ML estimates for known or invented materials (not simulated directly)

ML-GGA-PBEsol gives δ-NbN an electron-phonon resistivity at 300 K of 17 μΩ·cm.

ML-r²SCAN gives a (100)-oriented TcOsGa2AlGe surface (C2) a VBM depth below vacuum of 4.6 eV.

ML-r²SCAN gives Sr2SnS3F2 (P2_1/m) a static relative permittivity of 11.

ML-r2SCAN+U gives RbFeInF6 (P42nm) an electron effective mass of 0.6 m_e.

ML-r2SCAN+rVV10 gives BaZnSiS4 (Fdd2) a bulk modulus B of 41 GPa.

ML-r2SCAN+rVV10 gives amorphous Hf65Si20Nb15 oxide (remark: a learned potential made the glass) a Young's modulus E of 115 GPa.

ML-r²SCAN gives amorphous Co41Fe24Zr19Si16 (remark: a learned potential made the glass) a mass per unit volume of 7.4 g cm⁻³.

ML-r²SCAN gives MgNiSe2 (P4/mmm) a predicted band gap of 0.1 eV.

ML-r²SCAN predicts that ZrAs2 (I4/mmm) has a shear modulus μ of 59 GPa.

ML-HSE06+SOC gives the junction between SnGe (Ge content 59.375%) and In0.3125Al0.6875As0.4375P0.5625, coherently strained to (001)-oriented Si0.5Ge0.5 (remark: this method failed a lab check) a barrier height for holes going from Sn0.40625Ge0.59375 to In0.3125Al0.6875As0.4375P0.5625 of 1.5 eV.

ML-r2SCAN and HSE06 gives CdPtTeO6 (P-31c) a high-frequency relative permittivity of 4.5.

ML-r²SCAN gives a dilute Fe solute in Mo (Im-3m) an impurity solution energy relative to its pure element of 0.6 eV.